ML estimates for possibly hypothetical materials.

Formula	Space group	Case	Theory	Remark	Result
film of HfNi2Ga on GaAs(100)	-	-	ML-r²SCAN	-	specific interfacial energy 0.70 J/m^2
amorphous N0.49Si0.44O0.07 (2.838 g/cc)	-	-	ML-r2SCAN+rVV10	a learned potential made the glass	Young's modulus 227 GPa
Zr5Al3C(10-10) deposited on LaYO3(100)	-	-	ML-r2SCAN+rVV10 with HSE06 band edges	this method failed a lab check	E_c − E_F at the interface 2.06 eV
W3CaSe8	C2/c, monoclinic	substitutional N on the Se site	ML-r2SCAN with HSE06 band edges	further charges may be stable	(-1/0) defect level above the top of the valence band 0.39 eV
Zn3Ni/a-SiO2 interface	-	-	ML-r²SCAN	a learned potential made the glass	work of adhesion W_ad for rigid separation 0.15 J/m^2
RhNiFeO4	Imma, orthorhombic	-	ML-r2SCAN+U	-	bulk modulus 199 GPa
RaHF	P4/nmm, tetragonal	-	ML-r2SCAN+rVV10	-	effective hole mass 1.48 m_0
2L-Nb2CSe2	-	-	ML-r2SCAN+rVV10	this method failed a lab check	work of separation W_sep 0.386 J/m^2
In3Zn5PrSr3	P3m1, trigonal	-	ML-r²SCAN	-	ρ(300 K) 59 μΩ·cm
Sr2NiB2O6	C2/m, monoclinic	-	ML-r2SCAN+U	-	shear modulus G 53 GPa
Cs5IBr4	Immm	at 300 K	ML-r2SCAN+rVV10	-	isotopically pure κ_ph 0.59 W m-1 K-1
DyZn	Pbcm	-	ML-r²SCAN	-	ρ(300 K) 102 μΩ·cm
Cr5Ta3Zr2Ge5(110)	Ia-3d, cubic	-	ML-r²SCAN	-	workfunction 4.11 eV
CdSnAs2(110)/Ru(0001)	-	-	ML-r2SCAN+rVV10	this method failed a lab check	W_sep 2.61 J/m^2
Mn2SrBaF8(001)	P4/nmm, tetragonal	from the bulk band edges	ML-HSE06	-	ionization potential (IP) 5.95 eV
amorphous SiO2/HfO2 stack with an oxide layer whose cations are 75% uranium and 25% thallium	-	-	ML-r²SCAN	a learned potential made the glass; this method failed a lab check; the HfO2 is largely crystalline	ΔV_th -0.397 V
CuTlSe4(001)	P21/c, monoclinic	from the bulk band edges	ML-HSE06	-	ionization potential (IP) 4.75 eV
In0.5Al0.5Sb/In0.5625Al0.375Ga0.0625Sb on InSb(001)	-	-	ML-HSE06 with spin–orbit coupling	this method failed a lab check	band offset CBM(second layer) − CBM(first layer) -0.15 eV
ML BiOI on a graphite electrode	-	-	ML-r2SCAN+rVV10 with HSE06 band edges	this method failed a lab check	E_c − E_F at the interface -0.15 eV
LuSr2GeN	P21/c, monoclinic	-	ML-HSE06	-	predicted energy band gap 0.51 eV
GaAsSb (Sb fraction 0.3125)/In0.3125Ga0.6875As0.5P0.5 on a (001) In0.75Ga0.25As substrate	-	-	ML-HSE06 with spin–orbit coupling	this method failed a lab check	band offset CBM(second layer) − CBM(first layer) 0.03 eV
Mo3Si(100) deposited on CsBr(110)	-	-	ML-r2SCAN+rVV10 with HSE06 band edges	this method failed a lab check	E_c − E_F at the interface 1.67 eV
Na4Y3H26Ir3Pd2	P-1	-	ML-HSE06	-	electronic dielectric constant 4.41
TiGa2F6	P-3m1, trigonal	-	ML-r2SCAN+U	-	predicted energy band gap 1.31 eV
Sc6Mn4Co7NiOs8	P-6m2	-	ML-r²SCAN	-	bulk modulus 176 GPa
NbPrNaKO5	P4/nmm, tetragonal	-	ML-r2SCAN+U and HSE06	-	static ε_r 12.5
VCr3FeCo13	P4	-	ML-r²SCAN	-	enthalpy of formation 0.08 eV per atom
largely disordered HfNi/a-ZrO2 interface	-	-	ML-r²SCAN	a learned potential made the glass	work of adhesion W_ad for rigid separation 4.53 J/m^2
RuMgLa	Immm, orthorhombic	-	ML-r²SCAN	-	intraband plasma frequency 3.41 eV
NbB(010) (CrB structure)–Co(0001) interface	-	-	ML-r2SCAN+rVV10	this method failed a lab check	W_sep 4.45 J/m^2
Sn3Ni2Co3Se5	R-3m, rhombohedral	-	ML-r²SCAN	-	bulk modulus 92 GPa
amorphous hafnium silicon aluminum oxynitride (Si/(Hf+Si+Al) = 0.4, Al/(Hf+Si+Al) = 0.1, N/(N+O) = 0.5)	-	-	ML-r2SCAN+rVV10	a learned potential made the glass	volumetric mass density 6.76 g/cm^3